Approximate values: calculated results with some random noise added.

The segregation energy relative to bulk silicon for an interfacial Pb_Ge or Pb_Si defect in the Si0.75Ge0.25/Si(110) heterostructure (1.19×10¹⁴/cm²) (remark: the alloy is an ordered stand-in), according to approximate hybrid DFT (HSE06), is about -0.06 eV.
Within approximate DFT (r2SCAN), the segregation energy relative to bulk silicon for the F interstitial at the interface between the Si layer and the underlying Si0.75Ge0.25(001) (0.83×10¹⁴/cm²) (remark: the alloy is an ordered stand-in) comes to about 0.0 eV.
With approximate DFT (r2SCAN), the segregation energy relative to bulk silicon for Ga in place of Ge or Si at the interface of Si0.75Ge0.25 on Si(110) (1.19×10¹⁴ per cm²) (remark: the alloy is an ordered stand-in) is about -0.14 eV.
Approximate DFT (r2SCAN) | an interfacial Sn_Ge or Sn_Si defect in the Si0.5Ge0.5/Si(001) heterostructure (1.69×10¹⁴/cm²) (remark: the alloy is an ordered stand-in) | interfacial segregation energy relative to bulk Si0.5Ge0.5 | 0.0 eV
The approximate hybrid DFT (HSE06) functional places the interfacial segregation energy relative to bulk In0.5Al0.5As for zinc incorporated on aluminum, gallium or indium sites at the interface between In0.5Al0.5As and the In0.5Ga0.5As(001) substrate (1.44×10¹⁴/cm²) at about -0.09 eV.
In approximate DFT (r2SCAN), the segregation energy relative to bulk silicon associated with Mg in place of Ge or Si at the interface of Si0.75Ge0.25 on Si(001) (0.84×10¹⁴ per cm²) (remark: the alloy is an ordered stand-in) is -0.2 eV.
For the Ge/Si(110) heterostructure with an interfacial Ge or Si atom replaced by Ga (1.59×10¹⁴/cm²), approximate hybrid DFT (HSE06) gives the segregation energy relative to bulk germanium as about 0.1 eV.
Evaluating the interfacial segregation energy relative to bulk Si0.75Ge0.25 for an interfacial Pb_Ge or Pb_Si defect in the Si0.75Ge0.25/Si(001) heterostructure (1.69×10¹⁴/cm²) (remark: the alloy is an ordered stand-in) with approximate DFT (r2SCAN) gives about 0.0 eV.
We report the approximate DFT (r2SCAN) segregation energy relative to bulk germanium for H as an interstitial at the interface of GaAs on Ge(001) (1.55×10¹⁴ per cm²) (remark: another sort of site lies lower) as about -0.08 eV.
[approximate DFT (r2SCAN)] The interfacial segregation energy relative to bulk In0.5Ga0.5P for interstitial F at the In0.5Al0.5P/In0.5Ga0.5P(001) interface (0.78×10¹⁴/cm²) is -0.59 eV.
In the approximate DFT (r2SCAN) description of Br as an interstitial at the interface of Ge on Si(001) (0.84×10¹⁴ per cm²), the segregation energy relative to bulk silicon is about -0.40 eV.
